Calculated results with some random noise added

crystal	symmetry	case	functional	result
monoclinic HfO2	-	complex of S occupying one O site and one Ti atom in place of a host Hf atom at nearest-neighbour separation	approximate HSE06	defect-pair binding energy for S_O(+2) + Ti_Hf(0) → S_O–Ti_Hf(+2) 1.05 eV
4H-SiC	P63mc	Cl at a C site next to P replacing a Si atom	approximate HSE06	binding energy (Fermi level at mid-gap) 0.33 eV
wurtzite GaN	-	complex of one Ga atom in an interstitial position and Ca substituting for Ga at nearest-neighbour separation	approximate HSE06	binding energy (positive if they attract) (between neutral defects) 3.91 eV